compound & space group & theory & shear modulus [GPa] \\
\hline
PbCuScSe2S & Cmcm, No. 63 & ML-r²SCAN+D4 & 33.5 \\
Mn2Fe4Sn5 & Immm, No. 71 & ML-DFT-r2SCAN & 48.7 \\
Cu8N & Fm-3m, No. 225 & ML-DFT-r2SCAN & 46.5 \\
CaAgMoIrO8 & C2, No. 5 & ML-r²SCAN+U & 29.5 \\
Ti3C2As & R-3m & ML-DFT-r2SCAN & 115 \\
ordered Ba0.5Sr0.5AuGa & P-3m1, No. 164 & ML-DFT-r2SCAN & 15.3 \\
CrVO2(OF)2 & C2/c, No. 15 & ML-r²SCAN+rVV10 & 31.8 \\
Lu2VAsO7 & I-4m2 & ML-r²SCAN+U & 49 \\